Learned estimates of DFT results for possibly hypothetical materials:

| Crystal | Symmetry | System | Functional | Remark | Result |
|---|---|---|---|---|---|
| MgGaON | Pca21 | interstitial H | an ML model of the study of a defect (r2SCAN, against HSE06's band edges) | further charges may be stable | formation energy of the defect with the Fermi level at mid-gap, under growth conditions that favour it 1.05 eV |
| Sr2GaSbO6 | I4/m, No. 87 | substitutional Dy on the Sb site, at the chemical potential limit most favorable to the defect | ML-r2SCAN with HSE06 band edges | further charges may be stable | defect formation enthalpy with the Fermi energy at midgap 2.71 eV |